The (001) surface of C26H26O2N10Si14 in P-1 was studied in an ML model of the study of adsorption in HSE06+D4 (starting from r2SCAN's structures), where its adsorption energy of H2O by HSE06+D4 equals -0.61 eV.
The (114) surface of TbMn4Al8 in I4/mmm was studied in ML-RPBE, where its adsorption energy of H by RPBE equals -0.47 eV.
Within ML-RPBE, the (10-14) surface of LiInO2 in R-3m is found to have an adsorption energy of N by RPBE of 2.63 eV.
Within ML-BEEF-vdW, on RPBE's structures, the (111) surface of Ti2PdC in Cmcm is found to have an adsorption energy of H by BEEF-vdW of -0.71 eV.
Within ML-BEEF-vdW, on RPBE's structures, a (012)-oriented orthorhombic ErCoGa surface in No. 62 is found to have an adsorption energy of OH by BEEF-vdW of -1.77 eV.
a (100)-oriented monoclinic Hf2Zr3Ni2 surface in No. 12 was studied in ML-DFT-r2SCAN, where its adsorption energy of H by r2SCAN equals -1.21 eV.
The (0001) surface of Li3Ir2Mg3 in R3m was studied in an ML model of the study of adsorption in HSE06+D4 (starting from r2SCAN's structures), where its adsorption energy of H by HSE06+D4 equals -0.85 eV.
Within ML-RPBE, the (100) surface of CaIrZn3 in P4/nmm is found to have an adsorption energy of OH by RPBE of -0.89 eV.
The (10-12) surface of ZrCu3Zn2 in P63/mmc was studied in ML-RPBE, where its adsorption energy of N by RPBE equals -1.23 eV.
a (010)-oriented orthorhombic SrAu2As4 surface in No. 70 was studied in ML-RPBE, where its adsorption energy of O by RPBE equals 0.57 eV.
Within ML-DFT-r2SCAN, a (110)-oriented orthorhombic CaMgCo surface in No. 63 is found to have an adsorption energy of H by r2SCAN of -0.62 eV.
Within ML-RPBE, a (100)-oriented surface of cobalt blue (CoAl2O4) is found to have an adsorption energy of H by RPBE of -0.21 eV.
Within an ML model of the study of adsorption in HSE06 (starting from r2SCAN's structures), the (101) surface of NdPd4P2 in P42/mnm is found to have an adsorption energy of OH by HSE06 of -0.80 eV.
Within ML-RPBE, a (001)-oriented tetragonal BaAu4Al4 surface in No. 87 is found to have an adsorption energy of H by RPBE of -0.14 eV.
Within ML-BEEF-vdW, on RPBE's structures, a (101)-oriented tetragonal Ni9Ge2Sb surface in No. 123 is found to have an adsorption energy of O by BEEF-vdW of 0.00 eV.
Within an ML model of the study of adsorption in HSE06 (starting from r2SCAN's structures), a (001)-oriented tetragonal Fr2Pt4As2P surface in No. 119 is found to have an adsorption energy of Cl by HSE06 of -1.56 eV.